Surrogate-model predictions for real and hypothetical materials.

At the ML-r2SCANh level, Sr23Si4VO32 (Cmmm) shows a predicted electronic band gap of 2.16 eV.

At the ML-r2SCAN+rVV10 level, non-crystalline silicon calcium aluminum oxide (Si0.73Ca0.15Al0.12O1.79) (remark: a learned potential made the glass) shows a formation energy of -3.06 eV atom⁻¹.

According to ML-r²SCAN, a dilute Co solute in fcc nickel has a solution energy E_sol (elemental solute reference) of -0.01 eV.

According to ML-r2SCAN+rVV10, BaNaAg2AsSe4 (P-3, #147) has an average LTC at 300 K excluding isotope scattering, from r2SCAN Boltzmann transport calculations of 0.40 W/m·K.

According to ML-r²SCAN, the (110) facet of TmNi4Cu (F-43m, #216) has a work function Φ of 3.94 eV.

According to ML-r²SCAN, HfGa3 on InAs(001) has a γ_int of 0.77 J/m².

At the ML-r2SCAN with HSE06 band edges level, Al on Ge's site in GeC (P63mc) (in the growth that favours it most) (remark: further charges may be stable) shows an energy of defect formation with the Fermi level at the gap centre of 0.24 eV.

At the ML-r2SCAN+rVV10 with HSE06 band edges level, Sb(0001) on ZnO(11−20) (wurtzite structure) shows a Schottky barrier height for electrons of 0.47 eV.

According to ML-r²SCAN, SrMgSnO4 (Pmc21, #26) has an electron effective mass of 0.37 m0.

According to ML-r²SCAN, ScW/a-SiO2 (remark: a learned potential made the glass) has a work of separation W_sep without relaxation of 3.22 J/m².

According to ML-HSE06, the (2-1-16) facet of strontium hexafluorogermanate (R-3, #148) (from the bulk band edges) has an ionization energy of 11.26 eV.

According to ML-r2SCAN+rVV10, TlAgTe3 (C2/c, #15) has a shear modulus of 9.8 GPa.

At the ML-r2SCAN+rVV10 level, RhSiSe (P213, #198) shows a shear modulus of 60 GPa.

At the ML-r²SCAN level, the (10-10) facet of Ti4Sb4MoRu3 (P63mc, #186) shows an ionization energy of 4.38 eV.

According to ML-TASK, HfGeO4 (I41/a) has a predicted electronic band gap of 5.88 eV.

According to ML-r²SCAN, ordered Zr0.5Ti0.5NbHCl (C2, #5) has a plasma frequency of 2.30 eV.